ML estimates for possibly hypothetical materials

ML-DFT-r2SCAN gives ZrTi<sub>3</sub>N<sub>4</sub> (Pm-3m, #221) a ρ(300 K) of 22.0 uOhm cm. ML-DFT-r2SCAN gives HoScSe (Cmmm, #65) a ρ(300 K) of 63 uOhm cm. ML-DFT-PBEsol predicts that Sc<sub>3</sub>NiN (Cmcm, #63) has a ρ(300 K) of 78 uOhm cm. ML-DFT-r2SCAN predicts that VCr<sub>2</sub>C<sub>2</sub> (Cmcm, #63) has a ρ(300 K) of 39.2 uOhm cm. ML-DFT-r2SCAN predicts that Mg<sub>3</sub>SiN (Pm-3m, #221) has a ρ(300 K) of 28.6 uOhm cm. ML-DFT-r2SCAN gives BaSr<sub>4</sub>MgAg (P-6m2, #187) a ρ(300 K) of 68 uOhm cm. ML-DFT-r2SCAN predicts that Tb<sub>2</sub>IrCu (P2<sub>1</sub>/m, #11) has a ρ(300 K) of 30.2 uOhm cm. ML-DFT-r2SCAN gives Sr<sub>15</sub>Ca<sub>5</sub>Zn<sub>8</sub>Sb<sub>4</sub> (C2/m, #12) a ρ(300 K) of 128 uOhm cm. ML-DFT-r2SCAN predicts that Ti3TaC2N2 (R-3m) has a ρ(300 K) of 21.4 uOhm cm. ML-DFT-r2SCAN predicts that Ta<sub>2</sub>Ag (C2/m, #12) has a ρ(300 K) of 24.4 uOhm cm. ML-DFT-PBEsol predicts that Sr<sub>2</sub>NiOsO<sub>6</sub> (I4/m, #87) has a ρ(300 K) of 105 uOhm cm. ML-DFT-r2SCAN gives Ti<sub>4</sub>NbS<sub>4</sub> (I4/m, #87) a ρ(300 K) of 84 uOhm cm. ML-DFT-PBEsol predicts that Ca<sub>5</sub>Ag<sub>2</sub>Te<sub>5</sub>Pd<sub>3</sub> (R3m, #160) has a ρ(300 K) of 58 uOhm cm. ML-DFT-r2SCAN predicts that Ni<sub>2</sub>HfSi (I-42m, #121) has a ρ(300 K) of 73 uOhm cm. ML-PBEsol+SOC gives SrIrIn3Ga (Pmma) a ρ(300 K) of 30.8 uOhm cm. ML-DFT-r2SCAN predicts that YPd2In (P63/mmc) has a ρ(300 K) of 19.3 uOhm cm. ML-DFT-r2SCAN gives V3Mn4C5 (P-3m1) a ρ(300 K) of 59 uOhm cm. ML-DFT-PBEsol gives lanthanum platinum bismuthide (LaPtBi) (P6<sub>3</sub>mc, #186) a ρ(300 K) of 80 uOhm cm. ML-DFT-r2SCAN gives BaMg2Si2 (I4/mmm) a ρ(300 K) of 54 uOhm cm. ML-DFT-r2SCAN predicts that Ti<sub>3</sub>Be<sub>2</sub>C<sub>4</sub> (R-3m, #166) has a ρ(300 K) of 12.8 uOhm cm. ML-DFT-r2SCAN gives Ba<sub>3</sub>As<sub>4</sub>Pt<sub>2</sub>Rh<sub>6</sub> (I4/mmm, #139) a ρ(300 K) of 41.3 uOhm cm. ML-DFT-r2SCAN gives dimolybdenum boride (Mo<sub>2</sub>B) (Cmcm, #63) a ρ(300 K) of 22.8 uOhm cm. ML-DFT-r2SCAN predicts that YZr<sub>4</sub>O<sub>6</sub> (Cmcm, #63) has a ρ(300 K) of 73 uOhm cm. ML-DFT-PBEsol gives Ti<sub>8</sub>InGa<sub>5</sub>Fe<sub>6</sub> (P-6, #174) a ρ(300 K) of 101 uOhm cm. ML-PBEsol+SOC gives Ba<sub>4</sub>Sn<sub>4</sub>Au<sub>3</sub>O (F-43m, #216) a ρ(300 K) of 121 uOhm cm. ML-PBEsol+SOC gives CoIn (P2<sub>1</sub>3, #198) a ρ(300 K) of 71 uOhm cm. ML-DFT-r2SCAN gives zirconium ruthenium phosphide (ZrRuP) (Cmmm, #65) a ρ(300 K) of 92 uOhm cm. ML-DFT-PBEsol gives Ba<sub>8</sub>La<sub>8</sub>Ag<sub>2</sub>P<sub>3</sub>Pt<sub>3</sub> (P-6m2, #187) a ρ(300 K) of 156 uOhm cm. ML-DFT-r2SCAN gives TiTaMoRh (F-43m, #216) a ρ(300 K) of 13.1 uOhm cm. ML-DFT-r2SCAN predicts that Ni<sub>5</sub>Sb<sub>2</sub>Rh<sub>5</sub>SeS (Pmm2, #25) has a ρ(300 K) of 44.6 uOhm cm. ML-DFT-r2SCAN gives Al<sub>12</sub>Zn<sub>18</sub>CuAg<sub>2</sub> (R-3m, #166) a ρ(300 K) of 13.4 uOhm cm. ML-DFT-r2SCAN predicts that Y<sub>2</sub>SbSc (P6<sub>3</sub>/mmc, #194) has a ρ(300 K) of 80 uOhm cm.